Surrogate-model predictions

crystal & space group & system & functional & remark & result \\
\hline
monoclinic HfO2 & P21/c & Na at a site normally held by Hf with a single Ta atom replacing Hf as its nearest neighbour & ML-HSE06 & shallow levels aren't counted & transition level above valence band (0/-2) 1.39 eV \\
HfZrO4 & Pc & Ca_Zr-Zn_Zr pair, an ordered alloy & estimated HSE06 & - & binding energy associated with Ca_Zr(-2) + Zn_Zr(-2) → Ca_Zr–Zn_Zr(-4) -0.44 eV \\
4H-SiC & P63mc & Cl at a C site paired with interstitial N & surrogate HSE06 & - & fixed-charge binding energy (q = -2) 1.05 eV \\
ZrO2 & P42/nmc & Nb_int, q = +1, tetragonal & surrogate r2SCAN & - & energy barrier for diffusion (excluding formation) 1.98 eV \\
LaAlO3 & R-3c & diffusing In interstitials [+1], rhombohedral & ML-predicted r2SCAN & - & migration barrier 1.09 eV \\
ZrSiO4 & - & mobile interstitial Ta carrying total charge +5, zircon-type & ML-estimated r2SCAN & - & migration barrier 1.05 eV \\
quartz (SiO2) & P3221 & Te on O's site next to a vacancy of Si & ML-predicted HSE06 & shallow levels aren't counted & ε(0/-1) above the valence band maximum 5.14 eV \\
diamond cubic elemental silicon & - & I on a lattice site complexed with vanadium on a lattice site & ML-predicted DFT-HSE06 & shallow levels aren't counted & donor level (0/+1) above E$_{v}$ 0.97 eV \\
diamond & - & In on the C sublattice and substitutional S on the C site on neighbouring sites & surrogate HSE06 & - & binding energy (positive if they attract) (between neutral defects) 3.8 eV \\
anatase TiO2 & I41/amd & iron in place of one titanium atom paired with a missing titanium atom & ML-HSE06 & shallow levels aren't counted & transition level above valence band (0/-1) 1.54 eV \\
LiTaO3 & - & mobile interstitial Sn in charge state +4, rhombohedral & ML-predicted r2SCAN & - & activation energy for migration 3.21 eV \\
SiGe & F-43m & cobalt migration by the interstitial mechanism, ordered zinc-blende, charge +1 & ML-r2SCAN & - & migration barrier 0.56 eV \\
wurtzite GaN & - & As on N moving with a neighbouring V_N with charge +3 & estimated HSE06 & - & diffusion barrier 3.21 eV \\
YOF & R-3m & interstitial Ca diffusion, rhombohedral, charge +2 & ML-predicted r2SCAN & - & migration energy 1.72 eV \\
MgO & Fm-3m & Ti on Mg's site next to Ti on Mg's site & ML-HSE06 & shallow levels aren't counted & energy of the +1/0 transition above the valence band top 5.03 eV \\
zinc-blende GaAs & - & C_Ga substitutional defect adjacent to one Ta atom in place of a host Ga atom & ML-estimated HSE06 & shallow levels aren't counted & energy of the +2/+1 transition above the valence band top 0.59 eV \\
rutile GeO2 & - & Ga_Ge-Ta_Ge complex & surrogate HSE06 & - & stabilization energy of the pair in Ga_Ge(-1) + Ta_Ge(+1) → Ga_Ge–Ta_Ge(0) 0.5 eV \\
ZnSe & F-43m & +1 state of mobile interstitial As, zinc-blende & ML-estimated r2SCAN & - & hopping barrier for long-range diffusion 0.51 eV \\
2H-MoS2 & P63/mmc & Ga-on-Mo substitution next to Ge on the Mo sublattice & estimated HSE06 & - & reaction energy gain for Ga_Mo(-1) + Ge_Mo(0) → Ga_Mo–Ge_Mo(-1) 0.21 eV \\
bulk 2H-WSe2 & - & complex of a F_Se substitution and magnesium substituting for tungsten & ML-predicted HSE06 & shallow levels aren't counted & thermodynamic +1/0 level above the valence band 0.03 eV \\
zinc-blende ZnS & F-43m & Hf_Zn substitutional defect in the first coordination shell of the S vacancy & ML-HSE06 & - & binding energy (positive if they attract) (between neutral defects) 1.8 eV \\
cubic Y2O3 & Ia-3 & Si_Y-W_Y pair & ML-predicted HSE06 & shallow levels aren't counted & (+4/+3) level measured from the valence band maximum 2.19 eV \\
wurtzite BeO & - & vacancy of Be next to interstitial Cr & surrogate HSE06 & shallow levels aren't counted & E(-2/-4) − E_VBM 9.5 eV \\
hexagonal La2O3 & - & Cl on O's site next to Cu on La's site & ML-estimated HSE06 & - & energy lowering upon pairing, Cl_O(+1) + Cu_La(0) → Cl_O–Cu_La(+1) 1.5 eV \\